Machine-learned estimates follow: all values approximate what the named method would give, and none is a calculation or measurement. Some random noise has been added.

The predicted defect-pair binding energy (all species neutral, positive for attraction) for the first-neighbour pair formed by Sr at a site normally held by Hf and one vanadium atom in an interstitial position in hafnon, HfSiO4, using ML-predicted HSE06, is 7.2 eV.
Next is the nearest-neighbour pair of the Ni interstitial and a single P atom replacing As in zinc-blende BAs, where ML-predicted HSE06 puts the neutral-state binding energy at about 0.5 eV.
The ML-predicted HSE06 binding energy (separated minus paired, all defects neutral) for the B monovacancy adjacent to the Te_As substitutional defect in zinc-blende BAs is 2.02 eV.
If ML-predicted HSE06 is used for Te occupying one O site directly beside one C atom in an interstitial position in SnO2 (P42/mnm) (remark: all defects neutral), the resulting binding energy is 0.8 eV.
Estimated neutral complex binding energy for the 1NN complex of one C atom adsorbed on the sheet with an adsorbed Mn atom in monolayer WSe2 (ML-predicted HSE06): 4.1 eV.
The pair binding strength (energy by which the neutral pair lies below its separate neutral constituents) that ML-predicted HSE06 assigns to the nearest-neighbour configuration of Ge at a site normally held by Zr and Te occupying one O site in zircon, ZrSiO4 is 3.2 eV.
The ML-predicted HSE06 prediction for the pair binding energy of a pair of adjacent defects in monolayer MoTe2 comprising an extra F atom on the monolayer and one O atom in place of a host Mo atom (remark: all defects neutral) is 1.1 eV.
The ML-predicted HSE06 functional places the pairing energy (isolated neutral defects minus neutral pair, positive if bound) for a pair of adjacent defects in zinc-blende AlAs comprising one Li atom in an interstitial position and the Br_As substitutional defect at 0.4 eV.
According to ML-predicted HSE06, the neutral complex binding energy for the Au interstitial next to one Fe atom in an interstitial position in β-Ga2O3 equals about 1.18 eV.
Modelling Hf0.5Zr0.5O2 in hafnia's polar orthorhombic form, with Hf and Zr in alternate (001) planes with a single Ti interstitial sitting right next to substitutional Ca on the Hf site with ML-predicted HSE06, one finds that the binding energy (drop in energy from two distant neutral defects to one neutral pair) is 6.78 eV.
In the ML-predicted HSE06 description of Ga2O3 (C2/m) with one Cl atom in place of a host O atom sitting right next to substitutional Mg on the Ga site, the neutral-state binding energy is 4.3 eV.
ML-predicted HSE06 binding energy for a defect pair in quartz-type GeO2 with a single C interstitial next to the Zn_i defect (remark: all defects neutral): about 2.75 eV.
At the ML-predicted HSE06 level, the neutral binding energy (referenced to the two isolated neutral defects, positive if pairing is favoured) for a complex of one Sb atom in place of a host Ga atom and the Br_As substitutional defect at nearest-neighbour separation in GaAs (F-43m) is 1.3 eV.
When one Sb atom in place of a host N atom and Ni on the B sublattice side by side in bulk hexagonal BN is treated with ML-predicted HSE06, the pair binding energy (energy of the isolated neutral defects minus that of the neutral pair) is 3.21 eV.
According to ML-predicted HSE06, the neutral complex binding energy for a defect pair in AlN with the In-on-Al substitution next to O at a site normally held by N equals 1.19 eV.
If you need the binding energy (energy released when two neutral defects form a neutral pair) for a single Ni interstitial and one Hf atom in an interstitial position side by side in MgO (Fm-3m), ML-predicted HSE06 gives 2.44 eV.
What does ML-predicted HSE06 give for the neutral-state binding energy of the Te_S substitutional defect with Cl at a site normally held by S as its nearest neighbour in bulk 2H-WS2? 0.77 eV.
ML-predicted HSE06 puts the association energy (energy released on pairing, with all species neutral) for an extra Cu atom between lattice sites and one Cl atom in place of a host S atom on neighbouring sites in bulk 2H-MoS2 at 0.1 eV.
